Machine-learning estimates, not calculations

{"formula": "NiAs(10-10) [P63/mmc]/ScNbO4(110) [P2/c] junction", "xc": "estimated r2SCAN+rVV10", "remark": "this method failed a lab check: work of separation", "ideal work of separation [J/m²]": 0.6}
{"formula": "Nd(0001) [P63/mmc]/V3Si(110) [Pm-3n] junction", "xc": "estimated r2SCAN+rVV10", "ideal work of separation [J/m²]": 3.4}
{"formula": "Ta(110) [Im-3m]/ThRh3(100) [Pm-3m] junction", "xc": "estimated r2SCAN+rVV10", "ideal work of separation [J/m²]": 5.7}
{"formula": "InP(110) [F-43m]/Ba2CaWO6(101) [I4/m] junction", "xc": "estimated r2SCAN+rVV10", "ideal work of separation [J/m²]": 0.8}
{"formula": "Fm-3m TbTe(100) on Pnma GaO2H(100)", "xc": "estimated r2SCAN+rVV10", "remark": "this method failed a lab check: work of separation", "ideal work of separation [J/m²]": 0.9}
{"formula": "Ag3PO4(110) [P-43n]/MgAl2O4(110) [Fd-3m] junction", "xc": "estimated r2SCAN+rVV10", "ideal work of separation [J/m²]": 1.2}
{"formula": "Mg-terminated MgB2(0001) (aluminium diboride structure) covered by Ir(111)", "xc": "estimated r2SCAN+rVV10", "remark": "this method has passed no lab check, and failed one on pairs that react", "ideal work of separation [J/m²]": 3.9}
{"formula": "TaAs2(10-1) [C2/m]/PdGe(101) [Pnma] junction", "xc": "estimated r2SCAN+rVV10", "ideal work of separation [J/m²]": 2.2}
{"formula": "Ba2OTe(001) [P4/nmm]/SiO2(001) [I-42d] junction", "xc": "estimated r2SCAN+rVV10", "ideal work of separation [J/m²]": 1.7}
{"formula": "YbHg(100) [Pm-3m]/TiAlN2(001) [P4/mmm] [rock salt (100)] junction", "xc": "estimated r2SCAN+rVV10", "ideal work of separation [J/m²]": 1.7}
{"formula": "CoGa(110) [Pm-3m]/BaNb4O6(001) [P4/mmm] junction", "xc": "estimated r2SCAN+rVV10", "ideal work of separation [J/m²]": 1.7}
{"formula": "BaNb7O9(001) [P4/mmm]/LaPb3(110) [Pm-3m] junction", "xc": "estimated r2SCAN+rVV10", "ideal work of separation [J/m²]": 1.3}
{"formula": "NiSb(10-11) [P63/mmc]/Tb(0001) [P63/mmc] junction", "xc": "estimated r2SCAN+rVV10", "ideal work of separation [J/m²]": 3.5}
{"formula": "InN(11-20) [P63mc]/CsAu(110) [Pm-3m] junction", "xc": "estimated r2SCAN+rVV10", "ideal work of separation [J/m²]": 0.7}
{"formula": "Pnma Fe3C(110) on Cmcm CaAg(010)", "xc": "estimated r2SCAN+rVV10", "ideal work of separation [J/m²]": 2.2}
{"formula": "InGaAs2(100) [P-4m2] [zincblende (110)]/Sr3GeO(100) [Pnma] junction", "xc": "estimated r2SCAN+rVV10", "ideal work of separation [J/m²]": 1.2}
{"formula": "Yb(111) [Fm-3m]/Zr3Al3C5(0001) [P63/mmc] junction", "xc": "estimated r2SCAN+rVV10", "ideal work of separation [J/m²]": 2.1}
{"formula": "SrSn(010) [Cmcm]/ZrH2(101) [I4/mmm] junction", "xc": "estimated r2SCAN+rVV10", "ideal work of separation [J/m²]": 0.8}
{"formula": "Ta2Se3(10-1) [P21/m]/Mo3Al2C(100) [P4132] junction", "xc": "estimated r2SCAN+rVV10", "ideal work of separation [J/m²]": 1.5}
{"formula": "P63/mmc Ta2AlC(0001) on R-3m RbDyO2(10-11)", "xc": "estimated r2SCAN+rVV10", "remark": "this method failed a lab check: work of separation", "ideal work of separation [J/m²]": 0.7}
{"formula": "WSi2(001) [I4/mmm]/ScB12(110) [Fm-3m] junction", "xc": "estimated r2SCAN+rVV10", "ideal work of separation [J/m²]": 3.3}
{"formula": "Nb4O5(201) [P42/nmc]/La(111) [Fm-3m] junction", "xc": "estimated r2SCAN+rVV10", "ideal work of separation [J/m²]": 2.1}
{"formula": "P63/mmc SrIn2P2(0001) on P63mc InN(0001)A", "xc": "estimated r2SCAN+rVV10", "ideal work of separation [J/m²]": 2.2}
{"formula": "Pm-3m ScPt(110) on Fd-3m YRh2(110)", "xc": "estimated r2SCAN+rVV10", "ideal work of separation [J/m²]": 3.2}